A fitted model's guesses for possibly hypothetical materials (not first-principles results).

[ML-r2SCAN] LaAuNi (Pnma): largest principal plasma frequency = 3.3 eV
[ML-r²SCAN+rVV10] amorphous ZnBiOx (Zn:Bi = 69:31) (remark: a learned potential made the glass): average bond distance = 2.09 angstrom